Estimates, from a fitted model

Columns: ML-estimated energy gap [electron volts]; ML-estimated energy of formation [eV atom⁻¹]; ML-estimated volume per atom V₀ [Å³/atom]; ML-estimated hardness H [GPa]; ML-estimated melting temperature [kelvin]
Fe0.1In1.9O3 = 3.1, -1.87, 12.79, 8.4, 2000
La0.87Y0.13H3 = 2.0, -0.61, 11.03, 4.74, 1300
Ag3SbSe3 [P2_13] = 1.6, -0.18, 24.1, 1.06, 740
TiSeBr = 1.4, -1.40, 24.4, 2.07, 1300
BN6ScTi3 = 1.7, -1.56, 10.19, 17.6, 2000
Mg0.1Zn0.9H6N2Cl2 [Imma] = 5.7, -0.72, 11.47, 1.07, 560
AlHS2 = 4.5, -0.90, 18.56, 2.95, 860
O8Te4Ti2Yb4Zr = 1.0, -2.79, 17.32, 5.5, 1700
As2K3LiO7 = 5.2, -1.97, 15.64, 2.19, 1100
AsB4F9 [Pnma] = 6.0, -2.56, 14.85, 2.45, 300
In0.99B0.01P = 1.3, -0.34, 25.1, 4.93, 1300
Cl3CoO9 = 4.5, -0.27, 14.29, 1.80, 460
HHg2I13SrTl8 = 2.3, -0.68, 37.5, 0.456, 600
As6Be2Mg3O20Si2Ti = 3.6, -2.31, 13.23, 5.9, 1200
CoFeO6Tb2 = 1.5, -2.76, 11.04, 11.8, 1900
Ce5Cl3P2S9 = 2.4, -1.92, 23.9, 2.62, 1400
SrSmGaNi2O7 = 1.0, -2.29, 11.28, 9.4, 1600
In2Na5Se6 = 2.3, -1.06, 27.1, 1.06, 980
Ga1.99Cu0.01O3 = 4.8, -2.26, 10.40, 13.0, 2000
KTbTe2 = 2.2, -1.59, 35.3, 1.26, 1600
CaTe2 = 1.3, -1.22, 31.8, 1.96, 1400
HoGaO3 = 5.1, -3.14, 11.61, 12.2, 2100
Ga32Ir6Se21 = 1.4, -0.63, 20.8, 3.55, 1200